Provenance: each value below was estimated by a machine-learned model emulating the named method, and none was calculated or measured. Some random noise has been added.

For reference, the ML-predicted HSE06 association energy (energy released on pairing, with all species neutral) for interstitial O and a single C atom replacing Sc in adjacent positions in the Sc2O3 (Ia-3) lattice is about 4.5 eV.
For the minimum segregation energy (interface minus semiconductor interior, at the most favourable site) for Ta at an interstitial site in the interfacial region of Er3Si5/Si(110) (remark: an idealized interface), the ML-predicted r2SCAN value is -2.6 eV.
Q: What is the ML-predicted HSE06 pair stabilization energy (energy saved by combining two neutral defects into a neutral complex) for the 1NN complex of Pt on the B sublattice with W at an interstitial site in zinc-blende BAs? A: about 1.0 eV.
ML-predicted HSE06 predicts the defect-pair binding energy for monolayer MoS2 with an extra Ag atom on the monolayer sitting right next to one Sc atom adsorbed on the sheet (remark: all defects neutral) to be 1.8 eV.
Here the incremental interstitial binding energy for Nb at an interstitial site attached to a single Al4V defect in Si (remark: all defects neutral) is given by ML-predicted HSE06 as 1.6 eV.
The ML-predicted r2SCAN functional places the interfacial work of separation (both surfaces relaxed, impurity retained by the one that binds it more strongly) for the Ru(0001)/O-ended delafossite-type PdCoO2(0001) interface after the addition of a sheet density of 4.2e14 O atoms per cm² (remark: not checked against measurements) at 0.81 J/m².
The ML-predicted r2SCAN number for the segregation energy (dopant energy at the best interface site minus that inside the semiconductor) of an extra Ti atom between lattice sites at the interface of Ge(001) with an overlayer of amorphous Tm0.9Zn0.1O1.45 (remark: an idealized interface; a learned potential made the glass) is about -8.0 eV.
Evaluating the relaxed work of separation (impurity left on the energetically preferred surface) for tetragonal zirconia-type HfO2(101) coated with Nb(110), with an amount of C equivalent to 0.22 ML at the boundary (remark: not checked against measurements) with ML-predicted r2SCAN gives 1.7 J/m².
Going by ML-predicted r2SCAN, the dopant segregation energy (best interface site relative to the semiconductor interior, negative if the interface is preferred) for the TiN (rock salt)/Si(001) heterointerface hosting substitutional Zn (remark: an idealized interface) should be about -1.90 eV.
The ML-predicted r2SCAN segregation energy (final minus initial energy as the dopant leaves the semiconductor interior for the best interface site) for the W interstitial at the interface between Lu and Si(001) (remark: an idealized interface) is -3.0 eV.
Q: What is the ML-predicted r2SCAN relaxed separation energy per unit area for Ru-ended RuSi(111) (caesium chloride structure) coated with CuAu(101), with 0.25 ML of Si at the boundary (remark: not checked against measurements)? A: about 2.27 J/m2.
ML-predicted r2SCAN predicts the work of separation after relaxation for the Au(111)/rock salt-type NbN(001) stack with a sheet density of 2.8e14 S atoms per cm² between the layers (remark: not checked against measurements) to be about 0.27 J/m².
When C occupying one Ge site where CoSi meets Ge(001) (remark: an idealized interface) is treated with ML-predicted r2SCAN, the dopant segregation energy (best interface site relative to the semiconductor interior, negative if the interface is preferred) is -1.1 eV.
ML-predicted r2SCAN | the Mo interstitial at the interface of ZrNi3 (relaxed from COD 1523228) on Ge(001) (remark: an idealized interface) | segregation energy (best interface site versus semiconductor bulk, negative values favour pile-up) | -2.4 eV
The entry for SrTiO3 in which the O vacancy has captured a single Co interstitial (remark: all defects neutral) records the ML-predicted HSE06 binding energy as 0.7 eV.
ML-predicted HSE06 interstitial binding energy (relative to the existing neutral cluster and a distant neutral interstitial, positive if bound) for the defect in Si (Fd-3m) made by adding the Ru_i defect to a dopant-vacancy complex of composition Sb2V: 2.7 eV.
In this work, the bulk-to-interface segregation energy for an interstitial Zr atom at the boundary between Si(110) and a film of W (remark: an idealized interface) at the ML-predicted r2SCAN level is -2.3 eV.
